Estimates, from a fitted model

For each compound: ML-estimated elastic constant C12 [GPa]; ML-estimated bulk modulus [GPa]; ML-estimated total thermal conductivity [W/(cm K)]; ML-estimated Young's modulus [GPa]
barium titanium oxide (BaTi₄O₉) is 103 137 0.019 182
Br₂HfO₇ is 32.1 37.1 0.022 56
Al₁.₉₁Pt₂.₀₉ intermetallic is 143 194 0.20 220
thallium arsenide (TlAs) is 37.9 49.3 0.039 51
PtPd2 (space group P63/mmc) is 196 228 0.59 156
Pt0.35V0.65 (space group Im-3m) is 150 235 0.13 244
FeAlCu₂ intermetallic is 120 131 0.41 145
Ti₀.₅₄Ni₁.₄₆ intermetallic is 140 193 0.12 241